Surrogate-model predictions

wurtzite ZnO [P63mc], one Na atom in place of a host Zn atom adjacent to the Na-on-Zn substitution
functional: ML-estimated HSE06
binding energy when E_F lies at the conduction band's bottom: -0.56 eV

α-GaN, complex of a vacancy on the gallium site and a lithium interstitial
functional: ML-estimated HSE06
reaction energy gain for v_Ga(-1) + Li_i(+1) → v_Ga–Li_i(0): 1.84 eV

low quartz (SiO2), Cu interstitial beside B replacing a Si atom
functional: ML-estimated HSE06
charge-neutral pair binding energy: 6.24 eV

4H-SiC, complex of Sb occupying one C site and interstitial C at nearest-neighbour separation
functional: estimated HSE06
association energy for Sb_C(+1) + C_i(+1) → Sb_C–C_i(+2): -0.01 eV

HfO2 [Pca21], Be_Hf-Sc_Hf pair
functional: ML-estimated HSE06
binding energy (attraction positive) for Be_Hf(-2) + Sc_Hf(-1) → Be_Hf–Sc_Hf(-3): -0.18 eV

silicon, nearest-neighbour configuration of the Mn_i defect and Zn at a site normally held by Si
functional: ML-estimated HSE06
binding energy (positive if they attract) (between neutral defects): 2.65 eV

zircon-type ZrSiO4, complex of carbon substituting for silicon and a zinc atom occupying a silicon site
functional: ML-estimated HSE06
energy lowering upon pairing, C_Si(0) + Zn_Si(0) → C_Si–Zn_Si(0): 0.89 eV

monoclinic ZrO2, Mo_Zr-W_Zr pair
functional: ML-HSE06
complex binding energy with E_F at the host's own trapped hole's level: -0.44 eV